Surrogate-model predictions

With estimated HSE06, we obtain for Fe migration by the vacancy mechanism in HfO2 (P21/c) (monoclinic, on Hf's site, paired with a vacancy of Hf, charge 0) a migration barrier of 3.24 eV.
With estimated HSE06, we obtain for V$_{In}$-mediated K$_{In}$ diffusion in cubic indium sesquioxide (Ia$\bar{3}$) (bixbyite, net charge -5) a migration barrier of 2.2 eV.
Calculations on Ge interstitial migration in orthorhombic yttrium trifluoride (Pnma) (orthorhombic, net charge +4) with ML-predicted r²SCAN yield a migration barrier of 1.92 eV.
Calculations on Au migration by the vacancy mechanism in TiSi2 (Fddd) (C54, on Si's site, paired with a vacancy of Si) with ML-predicted r²SCAN yield a migration barrier of 1.27 eV.
Calculations on Ge migration by the interstitial mechanism in Y3Al5O12 (Ia-3d) (garnet, charge +4) with ML-predicted HSE06 yield a migration barrier of 1.53 eV.
Calculations on Co interstitial migration in cubic aluminum arsenide (F$\bar{4}$3m) (zinc-blende, singly positive) with surrogate r²SCAN yield a migration barrier of 0.64 eV.
Calculations on Au interstitial migration in cubic magnesia (Fm$\bar{3}$m) (rock-salt, triply positive) with ML-predicted HSE06 yield a migration barrier of 1.63 eV.
With ML-estimated HSE06, we obtain for V$_{O}$-mediated C$_{O}$ diffusion in tetragonal stannous oxide (P4/nmm) (tetragonal, doubly negative) a migration barrier of 2.12 eV.
Calculations on Se interstitial migration in tetragonal germanium oxide (P4$_2$/mnm) (rutile, doubly negative) with ML-HSE06 yield a migration barrier of 1.08 eV.
With estimated HSE06, we obtain for As interstitial migration in monoclinic zirconium oxide (P2$_1$/c) (monoclinic, singly positive) a migration barrier of 2.67 eV.
With ML-r²SCAN, we obtain for V$_{Ca}$-mediated Nb$_{Ca}$ diffusion in cubic calcium fluoride (Fm$\bar{3}$m) (fluorite-type, singly negative) a migration barrier of 2.6 eV.
Calculations on B interstitial migration in cubic silicon (Fd$\bar{3}$m) (diamond-cubic, triply positive) with surrogate HSE06 yield a migration barrier of 0.58 eV.
Calculations on Hf migration by the interstitial mechanism in ZnSe (F-43m) (zinc-blende, charge +1) with estimated HSE06 yield a migration barrier of 1.39 eV.
Calculations on Si interstitial migration in cubic yttrium(III) oxide (Ia$\bar{3}$) (bixbyite, doubly positive) with ML-predicted r²SCAN yield a migration barrier of 1.71 eV.
With estimated HSE06, we obtain for Ru interstitial migration in cubic cadmium telluride (F$\bar{4}$3m) (zinc-blende, net charge +4) a migration barrier of 1.4 eV.
With surrogate r²SCAN, we obtain for Mo migration by the interstitial mechanism in HfSiO4 (I41/amd) (zircon-type, charge +3) a migration barrier of 1 eV.
With ML-HSE06, we obtain for Be interstitial migration in hexagonal tungsten diselenide (P6$_3$/mmc) (bulk 2H, doubly positive) a migration barrier of 0.93 eV.
With estimated r²SCAN, we obtain for Sb interstitial migration in tetragonal zirconium orthosilicate (I4$_1$/amd) (zircon-type, net charge +5) a migration barrier of 1.77 eV.
Calculations on Cr interstitial migration in rhombohedral yttrium oxyfluoride (R$\bar{3}$m) (rhombohedral, singly positive) with surrogate HSE06 yield a migration barrier of 2.08 eV.
Calculations on V$_{Si}$-mediated Au$_{Si}$ diffusion in hexagonal silicon carbide (P6$_3$mc) (4H, singly positive) with surrogate r²SCAN yield a migration barrier of 4.12 eV.
Calculations on Sc interstitial migration in monoclinic gallia (C2/m) (β-phase, singly positive) with ML-predicted r²SCAN yield a migration barrier of 1.08 eV.
With ML-estimated r²SCAN, we obtain for Ta interstitial migration in hexagonal gallium(III) nitride (P6$_3$mc) (wurtzite, net charge 0) a migration barrier of 1.31 eV.
With surrogate r²SCAN, we obtain for C interstitial migration in tetragonal stannic oxide (P4$_2$/mnm) (rutile, net charge 0) a migration barrier of 1.81 eV.
Calculations on I interstitial migration in monoclinic HZO (Pc) (ordered ferroelectric, singly positive) with surrogate r²SCAN yield a migration barrier of 1.19 eV.